Machine-learning estimates, not calculations

zinc-blende boron nitride, Cl(i)-Ni(B) pair by estimated HSE → binding energy (positive if they attract) (Ni_B(-1) + Cl_i(+1) → Ni_B–Cl_i(0)) 2.06 eV
4H-SiC (P63mc), vanadium (V, which isn't a vacancy) on Si's site next to Zn on C's site by ML-estimated HSE (remark: shallow levels aren't counted) → transition level above valence band (+1/0) 0.73 eV
GaN (P63mc), H migration by the interstitial mechanism, wurtzite, charge -1 by surrogate r²SCAN → migration barrier 1.7 eV
m-hafnia, F(O)-B(Hf) pair by surrogate HSE → binding energy (positive if they attract) (B_Hf(-1) + F_O(+1) → B_Hf–F_O(0)) 0.89 eV